Q: What does ML-r2SCAN give for In14Cd9GeS32 (P1, #1)?
A: The bulk modulus is 40.9 GPa.